According to ML-HSE06, C14H15NO2Cr (space group P-1) has an estimated electronic band gap of 3.9 eV.
According to ML-HSE06, Pt4SrAs6 (space group C2/c) has an estimated electronic band gap of 0.5 eV.
At the ML-HSE06 level, Ba5Sb2Te2 (space group Cmce) shows an estimated electronic band gap of 1.3 eV.
According to ML-HSE06, Sc3Cu3Bi (space group P63/m) has an estimated electronic band gap of 0.0 eV.
At the ML-DD-RSH-CAM with spin-orbit coupling level, Hg3In4Sb2Se12 (space group C2/m) shows an estimated electronic band gap of 1.2 eV.
At the ML-HSEsol level, Na2ZnMnSb2O8 (space group C2/m) shows an estimated electronic band gap of 1.8 eV.
At the ML-HSE06 level, AuCsH4 (space group C2/c) shows an estimated electronic band gap of 4.5 eV.
At the ML-HSE06 level, Co3Fe8As2P7 (space group P21/m) shows an estimated electronic band gap of 0.0 eV.